Estimates from a network trained on simulations for possibly hypothetical materials:

* orthorhombic thallium tellurite (Pban): ML-r²SCAN ion-clamped dielectric constant (r²SCAN) 5.3